NbFeZn (No. 74) was studied in ML-r²SCAN, where its ħω_p (intraband, unscreened) equals 2.93 eV.
SeCu2GeZn (No. 129) was studied in ML-r²SCAN, where its ħω_p (intraband, unscreened) equals 4.26 eV.
Ca2NiSbN (No. 123) was studied in ML-r²SCAN, where its ħω_p (intraband, unscreened) equals 4.72 eV.
Within ML-r²SCAN, TiMo2Sc2 (No. 12) is found to have a ħω_p (intraband, unscreened) of 3.16 eV.
Within ML-r²SCAN, Rh4Ir2GaSi (No. 99) is found to have a ħω_p (intraband, unscreened) of 5.18 eV.
ZrGa2Ir2Rh5 (Amm2) was studied in ML-r²SCAN, where its ħω_p (intraband, unscreened) equals 3.48 eV.
NbV2Sn (No. 123) was studied in ML-r²SCAN, where its ħω_p (intraband, unscreened) equals 3.02 eV.
MgV4Ru (No. 216) was studied in ML-r²SCAN, where its ħω_p (intraband, unscreened) equals 2.96 eV.
Y5Hf6Zn6Ag9Rh8 (No. 11) was studied in ML-r²SCAN, where its ħω_p (intraband, unscreened) equals 2.80 eV.
Within ML-r²SCAN, MnIr4Al5 (No. 123) is found to have a ħω_p (intraband, unscreened) of 3.98 eV.
SrIn8Ga4 (No. 139) was studied in ML-r²SCAN, where its ħω_p (intraband, unscreened) equals 6.33 eV.
Within ML-r²SCAN, Pb6Zn6O (No. 227) is found to have a ħω_p (intraband, unscreened) of 3.16 eV.
Within ML-r²SCAN, V3Ni5 (No. 65) is found to have a ħω_p (intraband, unscreened) of 2.87 eV.
Within ML-r²SCAN, VGaAl (No. 139) is found to have a ħω_p (intraband, unscreened) of 4.08 eV.
Within ML-r²SCAN, Mg4Ag2Au (C2/m) is found to have a ħω_p (intraband, unscreened) of 6.67 eV.
Within ML-r²SCAN, Zr9Ta4Pt (No. 194) is found to have a ħω_p (intraband, unscreened) of 2.05 eV.
Within ML-r²SCAN, Cs2K7Nb2Cr2Ni4 (No. 38) is found to have a ħω_p (intraband, unscreened) of 1.52 eV.
Within ML-r²SCAN, Li3Zr2TaIr6 (P212121) is found to have a ħω_p (intraband, unscreened) of 3.73 eV.
La2YHf6Ga4Ge2 (No. 47) was studied in ML-r²SCAN, where its ħω_p (intraband, unscreened) equals 2.71 eV.
Within ML-r²SCAN, Mo3RhB3 (No. 38) is found to have a ħω_p (intraband, unscreened) of 3.78 eV.
ZnInCu6 (Cm) was studied in ML-r²SCAN, where its ħω_p (intraband, unscreened) equals 8.17 eV.
ZrGeAs (No. 129) was studied in ML-r²SCAN, where its ħω_p (intraband, unscreened) equals 4.99 eV.
Within ML-r²SCAN, La3Rh2Mg2Ge4 (No. 71) is found to have a ħω_p (intraband, unscreened) of 2.67 eV.
Within ML-r²SCAN, Mg3Hf2ScB6 (C2/m) is found to have a ħω_p (intraband, unscreened) of 4.11 eV.